1. Mo on 3C-SiC(001): ML-r²SCAN with HSE06 band edges (remark: this method failed a lab check) n-SBH 0.51 eV
2. Sc3RuC4 in contact with 6H-SiC(0001): ML-r²SCAN with HSE06 band edges (remark: this method failed a lab check) n-SBH 1.09 eV